Machine-learning estimates, not calculations

Pnma IrGe(011) on Im-3m W(110) was studied in ML-estimated r2SCAN+rVV10, where its interface separation energy equals 4.16 J/m^2.

Within ML-estimated r2SCAN+rVV10, a cubic YMg(110)/orthorhombic HfSi(001) stack is found to have an interface separation energy of 2.38 J/m^2.

a rhombohedral RbLaO2(10-14)/tetragonal Ca4Sb2O(001) stack was studied in ML-estimated r2SCAN+rVV10, where its interface separation energy equals 0.59 J/m^2.

a hexagonal ScB2(0001)/trigonal Sb2Te(0001) stack was studied in ML-estimated r2SCAN+rVV10, where its interface separation energy equals 1.96 J/m^2.

Within ML-estimated r2SCAN+rVV10, a monoclinic Nb2O5(100)/trigonal CaMg2N2(0001) stack is found to have an interface separation energy of 1.11 J/m^2.

Within ML-estimated r2SCAN+rVV10, a hexagonal Ti2InN(0001)/rhombohedral Ge4As2Te7(0001) stack (remark: this method failed a lab check: work of separation) is found to have an interface separation energy of 2.37 J/m^2.

P4/mmm MnPt(110) on Fm-3m SrO(100) was studied in ML-estimated r2SCAN+rVV10 (remark: this method failed a lab check: work of separation), where its interface separation energy equals 1.08 J/m^2.

Within ML-estimated r2SCAN+rVV10, a hexagonal TaB2(10-11)/orthorhombic MoP2(111) stack is found to have an interface separation energy of 2.16 J/m^2.

R-3m AgInO2(01-12) on P21/c La2SiO5(010) was studied in ML-estimated r2SCAN+rVV10, where its interface separation energy equals 1.27 J/m^2.

an orthorhombic Pd7Se4(010)/hexagonal TiB2(0001) stack was studied in ML-estimated r2SCAN+rVV10, where its interface separation energy equals 4.64 J/m^2.

Within ML-estimated r2SCAN+rVV10, R-3m RbSmSe2(10-14) on Fm-3m CdF2(110) is found to have an interface separation energy of 0.96 J/m^2.

Within ML-estimated r2SCAN+rVV10, R-3m Ba3P2O8(0001) on P42/mnm MnF2(101) is found to have an interface separation energy of 0.43 J/m^2.

Within ML-estimated r2SCAN+rVV10, a tetragonal Ir3Si(110)/orthorhombic Fe3Al2Si4(001) stack is found to have an interface separation energy of 6.14 J/m^2.

Within ML-estimated r2SCAN+rVV10, an orthorhombic Ti3B4(001)/tetragonal SnO2(100) stack (remark: this method failed a lab check: work of separation) is found to have an interface separation energy of 3.79 J/m^2.

a fcc Ni(100)/cubic AlP(100) stack was studied in ML-estimated r2SCAN+rVV10 (remark: this method failed a lab check: work of separation), where its interface separation energy equals 3.57 J/m^2.

Within ML-estimated r2SCAN+rVV10, a tetragonal CuAl2(110)/hexagonal SrCuAs(0001) stack (remark: this method failed a lab check: work of separation) is found to have an interface separation energy of 0.99 J/m^2.

P-421m AgYTe2(100) on P41212 SiO2(001) was studied in ML-estimated r2SCAN+rVV10, where its interface separation energy equals 1.48 J/m^2.

Within ML-estimated r2SCAN+rVV10, a tetragonal MnO2(110)/orthorhombic Ba3P4(110) stack is found to have an interface separation energy of 1.53 J/m^2.

Within ML-estimated r2SCAN+rVV10, a hexagonal Ta2GaC(0001)/cubic MgPd(110) stack is found to have an interface separation energy of 3.5 J/m^2.

a cubic ZrO2(111)/scheelite-type ZrGeO4(112) stack was studied in ML-estimated r2SCAN+rVV10, where its interface separation energy equals 2.72 J/m^2.

an AlB2-type YbSi2(10-11)/orthorhombic Sn2S3(001) stack was studied in ML-estimated r2SCAN+rVV10 (remark: this method failed a lab check: work of separation), where its interface separation energy equals 0.73 J/m^2.

a tetragonal KAgO(101)/trigonal Ag2BaS2(0001) stack was studied in ML-estimated r2SCAN+rVV10, where its interface separation energy equals 0.67 J/m^2.

Within ML-estimated r2SCAN+rVV10, a monoclinic MoO2(100)/hexagonal perovskite Ba5Ta4O15(0001) stack (remark: this method failed a lab check: work of separation) is found to have an interface separation energy of 0.63 J/m^2.

a monoclinic AlNbO4(110)/cubic Cs2TeCl6(110) stack was studied in ML-estimated r2SCAN+rVV10, where its interface separation energy equals 0.33 J/m^2.

Fm-3m AcH2(110) on F-43m BN(110) was studied in ML-estimated r2SCAN+rVV10 (remark: this method failed a lab check: work of separation), where its interface separation energy equals 1.11 J/m^2.

Within ML-estimated r2SCAN+rVV10, a tetragonal Ta2B(101)/anti-ThCr2Si2-type Gd2BiO2(001) stack is found to have an interface separation energy of 3.04 J/m^2.

Within ML-estimated r2SCAN+rVV10, I41/amd HfSiO4(100) on Fm-3m PbSe(110) is found to have an interface separation energy of 0.9 J/m^2.

Within ML-estimated r2SCAN+rVV10, an orthorhombic TiGe2(111)/cubic BaTe(100) stack (remark: this method failed a lab check: work of separation) is found to have an interface separation energy of 0.55 J/m^2.

Within ML-estimated r2SCAN+rVV10, I4/mmm In(110) on P4/mbm RbAlF4(001) (remark: this method failed a lab check: work of separation) is found to have an interface separation energy of 0.16 J/m^2.

a kagome CoSn(10-10)/tetragonal CoPt(001) stack was studied in ML-estimated r2SCAN+rVV10, where its interface separation energy equals 3.99 J/m^2.

a foordite SnNb2O6(100)/hexagonal AlN(11-20) stack was studied in ML-estimated r2SCAN+rVV10, where its interface separation energy equals 1.23 J/m^2.

P-3m1 Sm2O2S(0001) on Cmce P(010) was studied in ML-estimated r2SCAN+rVV10, where its interface separation energy equals 0.37 J/m^2.